Values estimated by a neural network for real and hypothetical materials (not first-principles results):

Compound, Symmetry, Theory, Remark, Result
W contact to diamond (001), -, ML-r2SCAN with HSE06 band edges, this method failed a lab check, hole barrier 1.13 eV
SrBe₄O₅, No. 14, ML-r2SCAN + SOC, -, valence spin splitting coefficient α 0.0000 eV Å
Th₆TiAl₂Pd₈Au₃, No. 187, ML-DFT-r2SCAN, -, lowest plasma frequency 1.86 eV
Y4NiTeP2, P2/m, ML-r2SCAN+rVV10, -, lowest plasmon 15.8 eV
ordered SrMgGe₀.₅Si₀.₅, No. 99, ML-r2SCAN shifted to the HSE06 gap, -, onset of direct absorption at 10 per μm 1.59 eV
Sc2HfPd3Ge3, P6/mmm, ML-DFT-r2SCAN, -, lowest plasma frequency 3.03 eV
W24H24CoN6O4, P-1, ML-r2SCAN+rVV10, -, bulk over shear modulus 2.07
LaNiSn, No. 62, ML-DFT-r2SCAN, -, daylight through a 10 nm film 27.4 %